Surrogate-model predictions

{"formula": "monoclinic HfO2", "sg": "P21/c, no. 14", "case": "migration of the arsenic interstitial, monoclinic, singly positive", "xc": "estimated r2SCAN", "migration barrier [eV]": 2.77}